Estimates, from a fitted model

EuGd2Se4 (No. 220) has an ML-estimated lattice constant a of 15.20 Å.